Approximate values from a learned model for possibly hypothetical materials (not simulated directly)

According to ML-r2SCAN meta-GGA, copper zirconium oxide (CuZr$_2$O$_5$) in C2/c, monoclinic (temperature: 300 K) has a κ$_{lat}$ (grain size 100 nm) of 3.27 W m-1 K-1.